compound  method  remark  ideal work of separation [J m⁻²]
Na(110) on Mo-ended MoC(0001) (tungsten carbide structure)  ML-r²SCAN+rVV10  this method failed a lab check  1.30
Os(0001)/FeSi-type CoSi(001) interface  ML-r²SCAN+rVV10  this method failed a lab check  4.36